{"compound": "amorphous 55ZnO–25In2O3–20HfO2 (mol%)", "method": "ML-r2SCAN", "remark": "a learned potential made the glass", "static dielectric constant": 16}